All values below are estimates from a machine-learned model of what the named method would give, not calculations or measurements. Some random noise has been added.

[ML-estimated r2SCAN] The interfacial segregation energy (energy at the preferred interface site, taking the semiconductor interior as zero) for one Sc atom in an interstitial position in the interfacial region of Y2In/Si(001) (remark: an idealized interface) is -0.99 eV.
The ML-estimated r2SCAN value of the dopant segregation energy (positive if the dopant prefers the semiconductor interior to every interface site) for the ZrC/Si(110) interface with Sn substituting for Si (remark: an idealized interface) is -0.38 eV.
In the case of Ag3Sn (relaxed from COD 9011118) on Si(001) with Be occupying one Si site at the interface (remark: an idealized interface), the interfacial segregation energy from ML-estimated r2SCAN is -1.5 eV.
What does ML-estimated r2SCAN give for the segregation energy per dopant atom of the Cl_i defect where TaSi2 meets Ge(110) (remark: an idealized interface)? -2.74 eV.
The ML-estimated r2SCAN functional places the interface segregation energy (referenced to the dopant inside the semiconductor, negative if the best interface site attracts it) for one Bi atom in place of a host Si atom in the interfacial region of Zr5Ge3/Si(111) (remark: an idealized interface) at about -1.1 eV.
Evaluating the minimum segregation energy (interface minus semiconductor interior, at the most favourable site) for the Mo interstitial at the interface of SiGe(110) with an overlayer of ZrPt3 (remark: an idealized interface) with ML-estimated r2SCAN gives -1.6 eV.
